Estimates for ideal, clean interfaces

Task: estimate the ML-estimated r²SCAN+rVV10 result for TiSi2(010) [Fddd] on an AgGaSe2(110) [I-42d] substrate (remark: this method failed a lab check: work of separation).
Answer: W_sep 1.3 J m-2

Q: What does ML-estimated r²SCAN+rVV10 give for NiGe(011) [Pnma] on an AlInN2(010) [Pmc2_1] [wurtzite (10-10)] substrate (remark: this method failed a lab check: work of separation)?
A: The W_sep is 2.7 J m-2.

Task: estimate the ML-estimated r²SCAN+rVV10 result for Fm-3m PbS(100) on Pnma LaYO3(001).
Answer: W_sep 0.9 J m-2

Task: estimate the ML-estimated r²SCAN+rVV10 result for I4/mmm SrGa4(103) on Fm-3m TiN(100).
Answer: W_sep 0.9 J m-2

Q: What does ML-estimated r²SCAN+rVV10 give for P63/mmc Hf2S(0001) on I-4 Ni3P(110)?
A: The W_sep is 4.4 J m-2.

Task: estimate the ML-estimated r²SCAN+rVV10 result for NbN(100) [Fm-3m] on a LaS(100) [Fm-3m] substrate.
Answer: W_sep 1.1 J m-2

Q: What does ML-estimated r²SCAN+rVV10 give for Mg2Ge(110) [Fm-3m] on a Ga2Te5(101) [I4/m] substrate?
A: The W_sep is 0.8 J m-2.

Task: estimate the ML-estimated r²SCAN+rVV10 result for P4/nmm ZrS(001) on P4/nmm TaMoN(001).
Answer: W_sep 1 J m-2

Task: estimate the ML-estimated r²SCAN+rVV10 result for Fm-3m Au(100) on R-3c TeO3(11-20) (remark: this method failed a lab check: work of separation).
Answer: W_sep 1.6 J m-2

Q: What does ML-estimated r²SCAN+rVV10 give for YCu5(10-10) [P6/mmm] on a BaAgSb(10-10) [P6_3/mmc] substrate (remark: this method failed a lab check: work of separation)?
A: The W_sep is 1.2 J m-2.

Task: estimate the ML-estimated r²SCAN+rVV10 result for I4/mcm Ni2B(211) on Pm-3n Nb3Pt(100).
Answer: W_sep 4.6 J m-2

Task: estimate the ML-estimated r²SCAN+rVV10 result for the interface between W(110) and Pb-terminated PbTiO3(100) (tetragonal perovskite type) (remark: this method failed a lab check: a work of adhesion's change between two substrates).
Answer: W_sep 1.3 J m-2

Task: estimate the ML-estimated r²SCAN+rVV10 result for Re(0001) [P6_3/mmc] on a Pd3Sn(100) [Pm-3m] substrate.
Answer: W_sep 4.3 J m-2

Q: What does ML-estimated r²SCAN+rVV10 give for SrPd2(111) [Fd-3m] on a TaGe2(0001) [P6_222] substrate?
A: The W_sep is 2.2 J m-2.

Task: estimate the ML-estimated r²SCAN+rVV10 result for Fm-3m Ca(100) on R-3m NaN3(01-12) (remark: this method failed a lab check: work of separation).
Answer: W_sep 0.6 J m-2

Q: What does ML-estimated r²SCAN+rVV10 give for Fd-3m MgCu2(110) on P63/mmc Ti(10-10)?
A: The W_sep is 3.6 J m-2.

Task: estimate the ML-estimated r²SCAN+rVV10 result for BaGeF6(01-12) [R-3m] on a LuN(100) [Fm-3m] substrate.
Answer: W_sep 0.9 J m-2

Task: estimate the ML-estimated r²SCAN+rVV10 result for YSi2(001) [I4_1/amd] on a Cu2ZnGeS4(001) [I-42m] substrate (remark: this method failed a lab check: work of separation).
Answer: W_sep 0.9 J m-2

Task: estimate the ML-estimated r²SCAN+rVV10 result for Pm-3m HoRh(100) on F-43m ZnSe(110) (remark: this method failed a lab check: work of separation).
Answer: W_sep 2.1 J m-2

Task: estimate the ML-estimated r²SCAN+rVV10 result for Ti2O3(01-12) [R-3c] on a MoO2(100) [P2_1/c] substrate.
Answer: W_sep 3.5 J m-2

Q: What does ML-estimated r²SCAN+rVV10 give for NdMg2(111) [Fd-3m] on a MoTe2(0001) [P6_3/mmc] substrate (remark: this method failed a lab check: work of separation)?
A: The W_sep is 1.3 J m-2.

Task: estimate the ML-estimated r²SCAN+rVV10 result for RbTmS2(10-14) [R-3m] on a Te(10-10) [P3_121] substrate.
Answer: W_sep 0.4 J m-2

Q: What does ML-estimated r²SCAN+rVV10 give for NbIr3(100) [Pm-3m] on a NbSi2(10-10) [P6_222] substrate?
A: The W_sep is 5.2 J m-2.

Q: What does ML-estimated r²SCAN+rVV10 give for CoGa(111) [Pm-3m] on a PtIn2(111) [Fm-3m] substrate?
A: The W_sep is 2.4 J m-2.